formula  symmetry  case  functional  surface energy [J/m2]
Na2Zr3N4  R3m  (01-18) surface  ML-r²SCAN  0.96
NaSrOsPtO6 (100) surface  F-43m  -  ML-r²SCAN  1.24
Mg5Ir3 (110) surface  Cmmm  -  ML-r²SCAN  1.32
Sn2CdGeTe2Se2 (010) surface  Fmm2  -  ML-r²SCAN+rVV10  0.36